Surrogate-model predictions

- monoclinic HfO2 in P21/c, #14, complex formed by an interstitial vanadium atom and a W-for-Hf substitution: surrogate HSE06 hybrid DFT binding energy E_b (W_Hf[1+] + vanadium_i[1+] → (W_Hf–vanadium_i)[2+], energy released on pairing) 0.48 eV
- θ-Al2O3, Cl on O's site next to P on O's site: ML-predicted HSE06 defect-pair binding energy for Cl_O(+1) + P_O(+1) → Cl_O–P_O(+2) 0.01 eV
- HfZrO4 in Pc, Be_Hf-Mg_Zr pair, an ordered alloy: ML-predicted HSE06 binding energy, neutral complex from neutral partners 1.88 eV
- quartz (SiO2) in P3221, Zr at a site normally held by Si next to the Se-on-O substitution: ML-predicted HSE06 binding energy (positive if they attract) (between neutral defects) 0.14 eV
- bulk 2H-MoS2, hafnium on the molybdenum site paired with tantalum at a molybdenum site: surrogate HSE06 pair binding energy (Hf_Mo(-2) + Ta_Mo(-1) → Hf_Mo–Ta_Mo(-3)) -0.95 eV
- silicon, Se on Si's site next to Ti on Si's site: ML-HSE06 binding energy (positive if they attract) (Se_Si(0) + Ti_Si(0) → Se_Si–Ti_Si(0)) 0.78 eV
- β-Ga2O3 in C2/m, one F atom in place of a host O atom paired with the Be interstitial at nearest-neighbour distance: surrogate HSE06 binding energy for E_F pinned at the conduction band's bottom 0.26 eV
- 4H-SiC, Ni_C-O_i complex: ML-HSE06 energy released by the reaction Ni_C(-1) + O_i(0) → Ni_C–O_i(-1) 1.39 eV